# Predictions of a model fitted to DFT for possibly hypothetical materials (not calculations)

We ran ML-r²SCAN+rVV10 on CdC6H9N9·3H2O [Cc] and found that its B0 is 19.4 GPa.

When Mg4Cd2Pb3 [R-3] is calculated with ML-r²SCAN, the B0 is 41.6 GPa.

We ran ML-r²SCAN on Sc4Ir2Rh [I4/mmm] and found that its B0 is 132 GPa.

When TlSnF7 [P2_1/c] is calculated with ML-PBEsol, the B0 is 41.8 GPa.

When Nb2GaGe15Te13 [P-43m] is calculated with ML-r²SCAN, the B0 is 42.7 GPa.

When V5Mo4Al [P4/mmm] is calculated with ML-r²SCAN, the B0 is 205 GPa.

We ran ML-r²SCAN+rVV10 on LiBi3O8 [Immm] and found that its B0 is 115 GPa.

When C10H8Cl2Fe2P2 [Cm] is calculated with ML-r²SCAN+rVV10, the B0 is 19.5 GPa.

When Sr3Ce3Dy12GaAs36 [I-4m2] is calculated with ML-r²SCAN, the B0 is 71 GPa.

We ran ML-r²SCAN on Ti3Mn3Al7Si5 [P1] and found that its B0 is 131 GPa.

We ran ML-r²SCAN+U on Co3BiRu2O13 [I212121] and found that its B0 is 123 GPa.

We ran ML-r²SCAN+rVV10 on HgPSe [Pnma] and found that its B0 is 34.3 GPa.